Estimates for ideal, clean interfaces

## Hf2S(10-12)/Na4OI2(001) interface
ML-r2SCAN+rVV10 results
remark: this method failed a lab check: work of separation
work of separation: 0.52 J/m2

## Mg(0001) on Ta2Si(101) (CuAl2 structure)
ML-r2SCAN+rVV10 results
remark: this method has passed no lab check, and failed one on pairs that react
work of separation: 2.22 J/m2

## Pm-3m HfRu(111) on Fddd TiGe2(111)
ML-r2SCAN+rVV10 results
work of separation: 4.23 J/m2

## HfIr3(111)/Ca(100) interface
ML-r2SCAN+rVV10 results
work of separation: 2.62 J/m2

## Nb(110)/Pt(100) interface
ML-r2SCAN+rVV10 results
work of separation: 6.46 J/m2

## P63/mmc Re(0001) on Fm-3m CoSi2(111)
ML-r2SCAN+rVV10 results
work of separation: 4.36 J/m2

## Dy(10-11)/MoP(0001) interface
ML-r2SCAN+rVV10 results
work of separation: 3.93 J/m2

## Rh2O3(001)/cubic CdSe(110) interface
ML-r2SCAN+rVV10 results
work of separation: 1.07 J/m2

## YRh2(111)/La2O2S(0001) interface
ML-r2SCAN+rVV10 results
remark: this method failed a lab check: work of separation
work of separation: 1.58 J/m2

## FePt(101)/ZrSi2(010) interface
ML-r2SCAN+rVV10 results
work of separation: 3.97 J/m2

## K3AuO(110)/AlSb(110) interface
ML-r2SCAN+rVV10 results
work of separation: 0.37 J/m2

## BaPd(010)/Ca3BN3(110) interface
ML-r2SCAN+rVV10 results
remark: this method failed a lab check: work of separation
work of separation: 0.76 J/m2

## Nb5Si3(100)/TaMoN(001) interface
ML-r2SCAN+rVV10 results
work of separation: 2.44 J/m2

## Nb2AlC(0001)/CaF2(110) interface
ML-r2SCAN+rVV10 results
remark: this method failed a lab check: work of separation
work of separation: 0.88 J/m2

## Ta2Te3(20-1)/Ir(110) interface
ML-r2SCAN+rVV10 results
work of separation: 1.72 J/m2

## LaRu2(100)/LaGaO3(100) interface
ML-r2SCAN+rVV10 results
remark: this method failed a lab check: work of separation
work of separation: 1.83 J/m2

## hexagonal La(0001)/ScAl3N4(010) [wurtzite (11-20)] interface
ML-r2SCAN+rVV10 results
remark: this method failed a lab check: work of separation
work of separation: 1.88 J/m2

## BaS3(001)/Li2AgSb(100) interface
ML-r2SCAN+rVV10 results
work of separation: 1.36 J/m2

## GeSb2Te4(0001)/Te(10-10) interface
ML-r2SCAN+rVV10 results
work of separation: 0.24 J/m2

## TaN(10-10) [P-62m]/RuAs2(010) interface
ML-r2SCAN+rVV10 results
remark: this method failed a lab check: work of separation
work of separation: 3.34 J/m2

## ZnSe(111)B/GaAs(111)B interface
ML-r2SCAN+rVV10 results
work of separation: 1.06 J/m2

## HfMo2(100)/NdZn(110) interface
ML-r2SCAN+rVV10 results
work of separation: 3.18 J/m2

## ScSi(010)/RuAs2(001) interface
ML-r2SCAN+rVV10 results
remark: this method failed a lab check: work of separation
work of separation: 2.55 J/m2

## Fm-3m CeO2(111) on Fm-3m Cs2PbCl6(111)
ML-r2SCAN+rVV10 results
work of separation: 0.41 J/m2

## Pm-3m PrMg(110) on P-62m TaN(11-20)
ML-r2SCAN+rVV10 results
work of separation: 2.91 J/m2

## Al(001) in contact with WO3(001)
ML-r2SCAN+rVV10 results
remark: this method failed a lab check: a work of adhesion's change between two substrates
work of separation: 1.49 J/m2

## Ru(10-10)/NbBO4(100) interface
ML-r2SCAN+rVV10 results
remark: this method failed a lab check: work of separation
work of separation: 1.54 J/m2

## Sc5Si3(10-10)/BaNbO3(110) interface
ML-r2SCAN+rVV10 results
work of separation: 2.27 J/m2

## CdZnTe2(100) [zincblende (110)]/LaYO3(001) interface
ML-r2SCAN+rVV10 results
work of separation: 1.14 J/m2

## Fe3C(010)/ZnSnAs2(110) interface
ML-r2SCAN+rVV10 results
remark: this method failed a lab check: work of separation
work of separation: 2.44 J/m2

## Fm-3m LaSb(100) on I4/mmm NbGa3(001)
ML-r2SCAN+rVV10 results
work of separation: 1.58 J/m2

## Pnma Ni3B(001) on F-43m SiC(110)
ML-r2SCAN+rVV10 results
remark: this method failed a lab check: work of separation
work of separation: 3.79 J/m2